Surrogate-model predictions

When P6/mmm TaB2(10-11) on Pm-3m LaPb3(110) is calculated with estimated r2SCAN+rVV10, the work of separation is 1.7 J/m².

We ran estimated r2SCAN+rVV10 on Ru(0001) deposited on Sn-ended SrSnO<sub>3</sub>(010) (remark: this method failed a lab check: a work of adhesion's change between two substrates) and found that its work of separation is 2.29 J/m².